The room-temperature ML-estimated direct gap of Ba3Te3AsCl15 comes to 3.6 eV.
The room-temperature ML-estimated Debye temperature θ_D of AgCo2S2 (I4/mmm) comes to 294 K.